Surrogate-model predictions

Fm-3m NbC(100) on P63mc BeO(11-20); ML-predicted r2SCAN+rVV10 (remark: this method failed a lab check: work of separation); work of separation: 2.05 J/m²
Fd-3m PrPt2(111) on C2/c CaGa4O7(100); ML-predicted r2SCAN+rVV10 (remark: this method failed a lab check: work of separation); work of separation: 3.25 J/m²
LaPt2(100)/LiCl(100) interface; ML-predicted r2SCAN+rVV10 (remark: this method failed a lab check: work of separation); work of separation: 0.79 J/m²
CaCd2P2(0001)/rhombohedral Al2O3(0001) interface; ML-predicted r2SCAN+rVV10; work of separation: 1.19 J/m²
NdAlO3(10-14)/ZnTe(110) interface; ML-predicted r2SCAN+rVV10; work of separation: 0.65 J/m²
TiB(001)/ThRh3(100) interface; ML-predicted r2SCAN+rVV10; work of separation: 5.64 J/m²
hexagonal C(0001)/NiAs(10-10) interface; ML-predicted r2SCAN+rVV10; work of separation: 0.34 J/m²
BaAgSb(0001)/rhombohedral MoS2(0001) interface; ML-predicted r2SCAN+rVV10; work of separation: 0.56 J/m²
IrSi(011)/Nb3Te4(10-10) interface; ML-predicted r2SCAN+rVV10; work of separation: 1.76 J/m²
interface between Ce(001) and Si-ended Mo3Si(110) (A15 type); ML-predicted r2SCAN+rVV10 (remark: this method has passed no lab check, and failed one on pairs that react); work of separation: 3.16 J/m²
Sc2Te3(001)/HoAuSn(110) interface; ML-predicted r2SCAN+rVV10; work of separation: 1.22 J/m²
Na(100)/MgAl2O4(100) interface; ML-predicted r2SCAN+rVV10 (remark: this method failed a lab check: work of separation); work of separation: 1.6 J/m²
Ti5Si4(101)/MoB(001) interface; ML-predicted r2SCAN+rVV10; work of separation: 4.23 J/m²
Pnma Co2Si(001) on Fd-3m ZnAl2S4(110); ML-predicted r2SCAN+rVV10 (remark: this method failed a lab check: work of separation); work of separation: 1.71 J/m²
Nb4N5(100)/Li(100) interface; ML-predicted r2SCAN+rVV10; work of separation: 2.59 J/m²
Sr4P2O(110)/MgGeN2(100) interface; ML-predicted r2SCAN+rVV10; work of separation: 0.93 J/m²
V8N(100)/orthorhombic BaTiO3(100) interface; ML-predicted r2SCAN+rVV10 (remark: this method failed a lab check: work of separation); work of separation: 3.31 J/m²
BaAg5(11-21)/CaO2(001) interface; ML-predicted r2SCAN+rVV10 (remark: this method failed a lab check: work of separation); work of separation: 0.98 J/m²
Hf3Ge2(100)/Al(100) interface; ML-predicted r2SCAN+rVV10; work of separation: 2.87 J/m²
Pm-3m LuPd(110) on R-3m Bi(01-12); ML-predicted r2SCAN+rVV10; work of separation: 1.68 J/m²
NiS(11-20)/Mg2NF(101) interface; ML-predicted r2SCAN+rVV10 (remark: this method failed a lab check: work of separation); work of separation: 1.17 J/m²
YMg(100)/Sc2Si2O7(110) interface; ML-predicted r2SCAN+rVV10 (remark: this method failed a lab check: work of separation); work of separation: 1.37 J/m²
Ti5Te4(110)/LiCl(100) interface; ML-predicted r2SCAN+rVV10 (remark: this method failed a lab check: work of separation); work of separation: 0.4 J/m²
ThOTe(001)/monoclinic Al2O3(100) interface; ML-predicted r2SCAN+rVV10; work of separation: 0.33 J/m²
TmTl(110)/Sr3P2O8(01-12) interface; ML-predicted r2SCAN+rVV10 (remark: this method failed a lab check: work of separation); work of separation: 1.44 J/m²
P63/mmc Re(0001) on P63/mmc MnSb(10-10); ML-predicted r2SCAN+rVV10; work of separation: 2.66 J/m²
Rh(001) on W2C(101) (ζ-Fe2N structure); ML-predicted r2SCAN+rVV10 (remark: this method has passed no lab check, and failed one on pairs that react); work of separation: 5.13 J/m²
MnAl(201)/VRh3(110) interface; ML-predicted r2SCAN+rVV10; work of separation: 4.82 J/m²
AgLaOS(001)/ThNiSn(100) interface; ML-predicted r2SCAN+rVV10; work of separation: 1.87 J/m²
interface between Pt(001) and C(001) (diamond structure); ML-predicted r2SCAN+rVV10 (remark: this method failed its lab check); work of separation: 3.65 J/m²
NiCl2(0001)/Ba3MgNb2O9(0001) interface; ML-predicted r2SCAN+rVV10; work of separation: 0.44 J/m²
BaPd(111)/Al(100) interface; ML-predicted r2SCAN+rVV10; work of separation: 2.01 J/m²